A fitted model's guesses for real and hypothetical materials (not calculations)

Ag₃Al₃B₄CuO₁₆Tm₂ [P2₁/c], (001) facet, from the bulk band edges / ML-DFT-r2SCAN (remark: 4f levels left out) / valence band maximum below the vacuum level 5.91 eV
In₂LiNaTe₄ [I-4] / ML-DFT-r2SCAN (remark: without LO-TO splitting) / highest phonon wavenumber at q = 0 (without LO–TO splitting) 289 cm^-1
P6₃/mmc MoSe₂(0001) deposited on I4₁/a SrWO₄(001) / ML-r2SCAN+rVV10 with HSE06 band edges / valence band offset Ev(film) − Ev(substrate) 2.92 eV
bcc chromium, isolated Zr solute atom / ML-DFT-r2SCAN / solution energy relative to the elemental solute 1.79 eV
Cs2Pd3SnSe6 [R-3m] / ML-r2SCAN+rVV10 / predicted band-gap energy 1.03 eV
amorphous Nb46Pb34Sr20 oxide / ML-r2SCAN+rVV10 (remark: a learned potential made the glass) / modulus of elasticity 45.9 GPa
Al12Zn3Pt [Im-3m] / ML-DFT-r2SCAN / bulk modulus 94 GPa
bilayer of MgGa₂Se₄ / ML-r2SCAN+rVV10 (remark: this method failed a lab check) / interlayer separation energy 0.246 J/m²